Surrogate-model predictions

## tetragonal IrO2 (100)/orthorhombic In4Te3 (010) interface
ML-r2SCAN+rVV10 results
remark: this method failed a lab check: work of separation
work of separation: 1.48 J/m^2

## cubic CaSe (100)/tetragonal MgTa2O6 (100) interface
ML-r2SCAN+rVV10 results
work of separation: 0.49 J/m^2

## hexagonal NbN (10-10)/tetragonal Ga2Te5 (101) interface
ML-r2SCAN+rVV10 results
remark: this method failed a lab check: work of separation
work of separation: 0.35 J/m^2

## monoclinic Y2MoO6 (100)/tetragonal SrWO4 (001) interface
ML-r2SCAN+rVV10 results
work of separation: 1.17 J/m^2

## Fm-3m Rh(110) on Immm Nb3B4(101)
ML-r2SCAN+rVV10 results
work of separation: 5.43 J/m^2

## P6/mmm ZrB2(0001) on Pnma SrCaGe(001)
ML-r2SCAN+rVV10 results
remark: this method failed a lab check: work of separation
work of separation: 2.29 J/m^2

## Pm-3m MgPd(100) on Fm-3m Rh(110)
ML-r2SCAN+rVV10 results
work of separation: 3.43 J/m^2

## cubic InTe (111)/tetragonal Ni3P (110) interface
ML-r2SCAN+rVV10 results
work of separation: 1.54 J/m^2